Estimated by a model fitted to DFT

estimated r2SCAN+rVV10 run on BiInO3 (110) (Pna21)/CoCr2O4 (100) (Fd-3m) interface finished: work of separation = 1.44 J m⁻²
estimated r2SCAN+rVV10 run on Pm-3m PrHg(111) on P63mc BeO(0001)A (remark: this method failed a lab check: work of separation) finished: work of separation = 2.03 J m⁻²